Estimated by a model fitted to DFT

| Compound | Space group | System | Method | Remark | Result |
|---|---|---|---|---|---|
| 4H-SiC | - | phosphorus-sulfur pair (PC–SSi) | ML-estimated HSE06 | - | binding energy of the complex (energy cost of separating the pair) for (P_C-S_Si)[0] from P_C[+] + S_Si[0] + e⁻ 1.12 eV |
| o-HfO2 | Pca21 | niobium-scandium pair (NbHf–ScHf) | ML-HSE06 | shallow levels aren't counted | (3−/4−) transition level above the valence band 5.87 eV |
| zincblende SiGe | - | boron-phosphorus pair (BSi–PGe), ordered alloy | ML-estimated HSE06 | - | binding energy of the complex (energy cost of separating the pair) for EF at the CBM 0.3 eV |
| C | Fd-3m | Fe migration by the interstitial mechanism, diamond-cubic, charge 0 | ML-estimated HSE06 | - | migration barrier 1.21 eV |
| cubic Sc2O3 | Ia-3 | Ag on Sc's site next to S on O's site | ML-estimated HSE06 | shallow levels aren't counted | (4+/2+) transition level above the valence band 0.88 eV |
| sphalerite-type CdTe | - | beryllium-potassium pair (Be_i–K_i) | estimated HSE06 | - | binding energy of the complex (energy cost of separating the pair) for EF at the CBM 0.19 eV |
| diamond-cubic Ge | - | vacancy-beryllium pair (V_Ge–Be_i) | ML-estimated HSE06 | - | binding energy of the complex (energy cost of separating the pair) for EF at the VBM 1.82 eV |
| diamond cubic Si | Fd-3m | vacancy-carbon pair (V_Si–C_i) | estimated HSE06 | - | binding energy of the complex (energy cost of separating the pair) for (V_Si-C_i)[0] from V_Si[0] + C_i[0] 3.23 eV |
| wurtzite GaN | P63mc | Br on N's site next to Si on N's site | surrogate HSE06 | - | binding energy of the complex (energy cost of separating the pair) for (Br_N-Si_N)[2+] from Br_N[2+] + Si_N[0] 0.31 eV |
| HfZrO4 | Pc | antimony-vacancy pair (SbHf–VO), ordered alloy | estimated HSE06 | - | binding energy of the complex (energy cost of separating the pair) for Fermi level at the host's own trapped hole's level 0.09 eV |
| monoclinic ZrO2 | P21/c | Ge on Zr's site next to interstitial Li | ML-HSE06 | shallow levels aren't counted | (+/−) transition level above the valence band 3.55 eV |
| anatase TiO2 | - | interstitial zirconium (Zr_i) diffusion, 2+ charge state | estimated HSE06 | - | migration barrier 1.45 eV |
| α-quartz SiO2 | - | beryllium-lithium pair (Be_Si–Li_i) | ML-HSE06 | shallow levels aren't counted | (+/0) donor level below the conduction band 6.95 eV |
| bixbyite In2O3 | Ia-3 | interstitial Cr next to interstitial Fe | ML-predicted HSE06 | shallow levels aren't counted | (2+/+) double donor level above the valence band 2.2 eV |
| alpha-Al2O3 | R-3c | carbon-copper pair (C_O–Cu_i) | surrogate HSE06 | shallow levels aren't counted | (6+/5+) transition level above the valence band 0.63 eV |
| h-BN | P63/mmc | nitrogen-tin pair (NB–SnB) | ML-HSE06 | shallow levels aren't counted | (0/−) acceptor level above the valence band 3.48 eV |
| 2H-AlN | - | manganese-manganese pair (MnAl–MnAl) | surrogate HSE06 | - | binding energy of the complex (energy cost of separating the pair) for neutral defects 0.52 eV |
| cubic Y2O3 | - | hafnium-phosphorus pair (HfY–PO) | ML-HSE06 | - | binding energy of the complex (energy cost of separating the pair) for (Hf_Y-P_O)[0] from Hf_Y[+] + P_O[−] 0.82 eV |
| β-Ga2O3 | - | phosphorus-tungsten pair (PGa–WGa) | surrogate HSE06 | shallow levels aren't counted | (+/0) donor level above the valence band 3.67 eV |
| rutile GeO2 | - | migration of the Se_O–V_O pair, 2+ charge state | ML-estimated HSE06 | - | migration barrier 2.84 eV |
| wurtzite ZnO | P63mc | lanthanum-zirconium pair (LaZn–ZrZn) | surrogate HSE06 | - | binding energy of the complex (energy cost of separating the pair) for (La_Zn-Zr_Zn)[2+] from La_Zn[+] + Zr_Zn[2+] + e⁻ -0.53 eV |
| molybdenite (MoS2) | P63/mmc | phosphorus-zirconium pair (PS–ZrMo) | ML-predicted HSE06 | - | binding energy of the complex (energy cost of separating the pair) for neutral defects 0.17 eV |
| cubic BAs | F-43m | aluminum-phosphorus pair (AlB–PB) | ML-estimated HSE06 | - | binding energy of the complex (energy cost of separating the pair) for (Al_B-P_B)[0] from Al_B[0] + P_B[0] 0.13 eV |
| zincblende InP | - | hafnium-phosphorus pair (HfIn–PIn) | surrogate HSE06 | shallow levels aren't counted | (2+/+) double donor level above the valence band 0.64 eV |
| ZrSiO4 | I41/amd | interstitial Mn next to interstitial Na | estimated HSE06 | shallow levels aren't counted | (4+/3+) transition level above the valence band 1.43 eV |
| zincblende GaP | - | hafnium-scandium pair (HfGa–ScGa) | surrogate HSE06 | - | binding energy of the complex (energy cost of separating the pair) for (Hf_Ga-Sc_Ga)[+] from Hf_Ga[+] + Sc_Ga[0] 0.06 eV |